Estimated by a model fitted to DFT

tetragonal YVO₄(100) covered by cubic TmIn₃(110) / estimated r2SCAN+rVV10 (remark: this method failed a lab check: work of separation) / work of separation (WoS): 1.35 J/m2
trigonal MgCl₂(0001) covered by cubic NbN(100) / estimated r2SCAN+rVV10 (remark: this method failed a lab check: work of separation) / work of separation (WoS): 0.38 J/m2
rhombohedral Sr₂NBr(10-11) covered by tetragonal TaRu(101) / estimated r2SCAN+rVV10 (remark: this method failed a lab check: work of separation) / work of separation (WoS): 0.93 J/m2
tetragonal Nb₃B₂(110) covered by cubic Mo(110) / estimated r2SCAN+rVV10 / work of separation (WoS): 6.66 J/m2
Pnma Ru4Si3(010) on Pmmn Cu3Al(001) / estimated r2SCAN+rVV10 / work of separation (WoS): 3.23 J/m2
cubic Cs(110) covered by hexagonal Hf₅Ge₃(10-10) / estimated r2SCAN+rVV10 / work of separation (WoS): 0.87 J/m2
WSi₂(110) with a CuZn(110) overlayer / estimated r2SCAN+rVV10 (remark: this method has passed no lab check, and failed one on pairs that react) / interfacial cleavage energy: 2.93 J/m2
LaAlO₃(10−10) with a Ti(0001) overlayer / estimated r2SCAN+rVV10 (remark: this method failed a lab check: a work of adhesion's change between two substrates) / interfacial cleavage energy: 2.23 J/m2
tetragonal LaOCl(001) covered by cubic BaZrO₃(100) / estimated r2SCAN+rVV10 / work of separation (WoS): 0.68 J/m2
Ba(110) on Mo-ended Mo2B(001) (CuAl2 structure) / estimated r2SCAN+rVV10 (remark: this method has passed no lab check, and failed one on pairs that react) / interfacial cleavage energy: 1.95 J/m2
tetragonal Sn(100) covered by orthorhombic ZrPtGe(001) / estimated r2SCAN+rVV10 / work of separation (WoS): 2.21 J/m2
tetragonal TiGa₃(101) covered by cubic HfRu(111) / estimated r2SCAN+rVV10 / work of separation (WoS): 4.31 J/m2
Fe(110) on NiSi2(110) (fluorite structure) / estimated r2SCAN+rVV10 (remark: this method has passed no lab check, and failed one on pairs that react) / interfacial cleavage energy: 3.75 J/m2
cubic NdCd(111) covered by orthorhombic NiSb₂(101) / estimated r2SCAN+rVV10 / work of separation (WoS): 2.21 J/m2
tetragonal YVO₄(100) covered by W(111) [Pm-3n] / estimated r2SCAN+rVV10 (remark: this method failed a lab check: work of separation) / work of separation (WoS): 2.1 J/m2
WO₂(111) with an Os(0001) overlayer / estimated r2SCAN+rVV10 (remark: this method has passed no lab check, and failed one on pairs that react) / interfacial cleavage energy: 3.01 J/m2
I4/mmm Hf3Te2(001) on P6/mmm BaAg5(11-21) / estimated r2SCAN+rVV10 / work of separation (WoS): 0.78 J/m2
orthorhombic Ge₂ON₂(010) covered by tetragonal W₅Si₃(100) / estimated r2SCAN+rVV10 (remark: this method failed a lab check: work of separation) / work of separation (WoS): 2.73 J/m2
cubic NaH(100) covered by cubic TiC(100) / estimated r2SCAN+rVV10 (remark: this method failed a lab check: work of separation) / work of separation (WoS): 0.42 J/m2
YSi(010) with a Pt(001) overlayer / estimated r2SCAN+rVV10 (remark: this method has passed no lab check, and failed one on pairs that react) / interfacial cleavage energy: 4.44 J/m2
tetragonal Ag₂BaGeS₄(100) covered by cubic ScPt(111) / estimated r2SCAN+rVV10 (remark: this method failed a lab check: work of separation) / work of separation (WoS): 1.41 J/m2
cubic CaF₂(111) covered by cubic Rh(111) / estimated r2SCAN+rVV10 (remark: this method failed a lab check: work of separation) / work of separation (WoS): 0.5 J/m2
cubic LiZn(110) covered by TaN(10-10) [P-6m2] / estimated r2SCAN+rVV10 / work of separation (WoS): 1.9 J/m2
cubic BaSnO₃(100) covered by cubic NbFeSb(110) / estimated r2SCAN+rVV10 / work of separation (WoS): 2.3 J/m2
Ta-terminated Ta₂AlC(0001) with an Al₃Sc(111) overlayer / estimated r2SCAN+rVV10 (remark: this method has passed no lab check, and failed one on pairs that react) / interfacial cleavage energy: 3.94 J/m2
cubic CaS(100) covered by cubic Co₃O₄(100) / estimated r2SCAN+rVV10 / work of separation (WoS): 1.82 J/m2
cubic HfB₁₂(111) covered by cubic YPt₂(111) / estimated r2SCAN+rVV10 / work of separation (WoS): 4.79 J/m2
orthorhombic PdSi(011) covered by cubic Co(110) / estimated r2SCAN+rVV10 / work of separation (WoS): 3.57 J/m2
SnSe(100) [Pnma] covered by trigonal Ta₂C(0001) / estimated r2SCAN+rVV10 (remark: this method failed a lab check: work of separation) / work of separation (WoS): 2.38 J/m2
I4/m Hf5Te4(110) on Fm-3m ScS(100) / estimated r2SCAN+rVV10 / work of separation (WoS): 0.95 J/m2
P21/m TaSe3(10-1) on Imm2 Cu2GeTe3(101) / estimated r2SCAN+rVV10 / work of separation (WoS): 0.33 J/m2
VN(001) with a Fe(110) overlayer / estimated r2SCAN+rVV10 (remark: this method has passed no lab check, and failed one on pairs that react) / interfacial cleavage energy: 3.23 J/m2